Q: What does ML-DFT-r2SCAN give for the (001) surface plane of monoclinic Co4Sc3Cr2Fe3O16 in P21, #4?
A: The E_vac − E_VBM is 4.48 eV.

Q: What does ML-r2SCAN+rVV10 give for glassy Y-Al-O (cation ratio Y:Al = 63:37) (remark: a learned potential made the glass)?
A: The ΔE_form is -3.63 eV per atom.